Predictions of a model fitted to DFT for possibly hypothetical materials (not first-principles results)

1. a-Bi₀.₆₆Ta₀.₂₄Ga₀.₁O₁.₇₄: ML-r²SCAN (remark: a learned potential made the glass) static dielectric constant 25.7
2. a-Ge₀.₁₆Si₀.₂₂Te₀.₅₉Se₀.₀₃: ML-r²SCAN (remark: a learned potential made the glass) static dielectric constant 13.9